Estimates, from a fitted model

For each compound: ML-estimated bandgap [eV]; ML-estimated enthalpy of formation ΔH_f [eV atom⁻¹]; ML-estimated modulus of elasticity [GPa]
SbBr 1.12 -0.40 20.5
LaGdFe$_2$O$_6$ 2.10 -2.8 206
VSe$_4$ 0.87 -0.44 26.2
CaSn$_{0.2}$Ti$_{0.8}$O$_3$ 3.42 -3.3 239
CdO$_{0.9}$F$_{0.1}$ 2.72 -1.4 111
Bi$_{0.08}$Y$_{0.92}$Se$_2$ 0.93 -1.7 81
Zn0.4Eu2Mg0.6Sb2 0.65 -1.1 64
Na13DyFe3O11 2.18 -1.8 61